Wherever a method is named below, the value is a machine-learned estimate of what it would give, not a calculation or measurement. Some random noise has been added.

Based on ML-estimated r2SCAN, the segregation energy (energy change on moving the dopant from inside the semiconductor to its most stable interface site) for an interface between ZrIr3 (relaxed from COD 1523584) and Si(111) containing one tellurium atom in place of a host Si atom (remark: an idealized interface) is estimated at -1.6 eV.
Q: What is the ML-estimated r2SCAN segregation energy (final minus initial energy as the dopant leaves the semiconductor interior for the best interface site) for the Nb_i defect at the interface of alpha-FeSi2 (tetragonal) on Si(001) (remark: an idealized interface)? A: about -2.1 eV.
The ML-estimated r2SCAN+rVV10 result for the relaxed separation energy per unit area of Au(001) deposited over an amount of nitrogen equivalent to 0.33 ML on VB(111) (CrB type) (remark: this method has passed no lab check, and failed one on pairs that react) is 2.07 J m⁻².
Method: ML-estimated HSE06; property: binding energy (positive if they attract) (between neutral defects); structure: the (S_i–Br_O) defect complex in m-HfO2; value: 3.5 eV.
Method: ML-estimated HSE06; property: E_bind for neutral defects (energy released on pairing); structure: the boron-sodium pair (B_i–Na_i) in B4 zinc oxide; value: 0.9 eV.
The ML-estimated HSE06 result for the pairing energy for neutral pair from neutral constituents (energy released on pairing) of the complex formed by Ni in an interstitial position and a P-for-C substitution (Ni_i–P_C) in 3C-SiC (No. 216) is 0.96 eV.
System: a platinum–selenium defect pair (Pt_La–Se_O) in A-La₂O₃; functional: ML-estimated HSE06; complex binding energy for neutral defects (positive if bound): 1.3 eV.
The predicted E_bind (neutral pair from neutral constituents, positive = bound) for the oxygen–copper complex (OGe–CuSi) in zinc-blende Si₀.₅Ge₀.₅ (ordered alloy), using ML-estimated HSE06, is about 1.61 eV.
For the Li_Si–S_i pair in diamond cubic silicon, the ML-estimated HSE06 pairing energy (neutral pair from neutral constituents, positive = bound) is about 3.53 eV.
Using ML-estimated r2SCAN, we find that the best-site segregation energy for an extra ruthenium atom between lattice sites at the plane of contact between WGe2 and Si(110) (remark: an idealized interface) is about -1.8 eV.
Note on an overlayer of Pt(001) on Si2N2O(110) (sinoite type) with 0.62 ML of fluorine at the buried interface (remark: not checked against measurements): work of separation (relaxed separated slabs minus the joined interface, per unit area, with the impurity on its preferred side) with ML-estimated r2SCAN is 0.41 J m⁻².
With exchange and correlation described by ML-estimated HSE06, the pair binding energy (neutral charge states, negative if unbound) for the phosphorus-on-Mo substitution adjacent to a single S vacancy in MoS2 monolayer is 2.7 eV.
This section concerns phosphorus occupying one Si site located at the SiGe(001)/Sn boundary (remark: an idealized interface), whose best-site segregation energy (interface minus semiconductor interior) in ML-estimated r2SCAN is about -0.21 eV.
In ML-estimated HSE06, the pair binding energy (energy of the isolated neutral defects minus that of the neutral pair) associated with a defect pair in WS2 monolayer with one gold atom adsorbed on the sheet next to an extra hydrogen atom on the monolayer is about 3.1 eV.
Here the complex binding energy for neutral pair from neutral constituents (positive means attraction) for germanium substituting for boron complexed with phosphorus substituting for arsenic in cubic BAs (No. 216) is given by ML-estimated HSE06 as 0.7 eV.
Applied to Mn on Zn's site next to P on Zn's site in wurtzite ZnO (P63mc), ML-estimated HSE06 gives the E_b (neutral pair from neutral constituents, > 0 is attractive) as 0.2 eV.
Property: interfacial work of separation; system: the TiN(001)-on-MgTiO3(10-14) (ilmenite type) interface carrying 2.7 atoms of hydrogen per square nanometre (remark: this method failed a lab check: a work of adhesion's change between two substrates); ML-estimated r2SCAN+rVV10 value: 1.4 J m⁻².
